Surrogate-model predictions

When the orthorhombic HfSi(210)/cubic Nb₃Ge(100) interface is calculated with ML-r2SCAN+rVV10, the work of separation is 3.88 J/m².
When the cubic CoGa(111)/hexagonal Co(0001) interface is calculated with ML-r2SCAN+rVV10, the work of separation is 3.96 J/m².
When Fm-3m Pt(100) on P-43m Cu3TaSe4(100) is calculated with ML-r2SCAN+rVV10 (remark: this method failed a lab check: work of separation), the work of separation is 1.7 J/m².
We ran ML-r2SCAN+rVV10 on the cubic NaCl(100)/orthorhombic PbCl₂(100) interface and found that its work of separation is 0.19 J/m².
When the orthorhombic SrCaGe(001)/β-TeO₃(011̄2) interface is calculated with ML-r2SCAN+rVV10, the work of separation is 4.86 J/m².
We ran ML-r2SCAN+rVV10 on the orthorhombic Nb₂B₃(010)/orthorhombic Co₂Si(101) interface and found that its work of separation is 4.93 J/m².
We ran ML-r2SCAN+rVV10 on the trigonal Ta₂C(0001)/orthorhombic Ag₂BaSnS₄(010) interface (remark: this method failed a lab check: work of separation) and found that its work of separation is 2.67 J/m².
When Fm-3m Cu(100) on Fd-3m ScNi2(110) is calculated with ML-r2SCAN+rVV10, the work of separation is 3.77 J/m².
We ran ML-r2SCAN+rVV10 on the rhombohedral MoB₂(101̄1)/InSe(0001) (P6̄m2) interface (remark: this method failed a lab check: work of separation) and found that its work of separation is 1.23 J/m².
We ran ML-r2SCAN+rVV10 on the tetragonal YSi₂(001)/cubic ZnSe₂(100) interface (remark: this method failed a lab check: work of separation) and found that its work of separation is 1.76 J/m².
When Pna21 CdP2(010) on P21/m ZrS3(001) is calculated with ML-r2SCAN+rVV10, the work of separation is 0.34 J/m².
When the tetragonal TiSb₂(112)/hexagonal Na₃Sb(0001) interface is calculated with ML-r2SCAN+rVV10 (remark: this method failed a lab check: work of separation), the work of separation is 0.91 J/m².
When Ir(111) bonded to N-terminated MoN(112̄0) is calculated with ML-r2SCAN+rVV10 (remark: this method has passed no lab check, and failed one on pairs that react), the work of separation is 2.62 J/m².
We ran ML-r2SCAN+rVV10 on F-43m GaN(110) on Cc Cu2SiSe3(010) and found that its work of separation is 1.17 J/m².
When Pnma HfSi(210) on R-3m BaTiF6(10-10) is calculated with ML-r2SCAN+rVV10 (remark: this method failed a lab check: work of separation), the work of separation is 0.67 J/m².
When the bcc W(110)/B2 HoRh(110) interface is calculated with ML-r2SCAN+rVV10, the work of separation is 3.72 J/m².